{"formula": "hexagonal Cr₂AlC(0001)/tetragonal Y₂Ge₂O₇(001) contact, fit 2", "xc": "ML-r²SCAN+rVV10 with HSE06 band edges", "remark": "this method failed a lab check", "electron barrier [eV]": 1.36}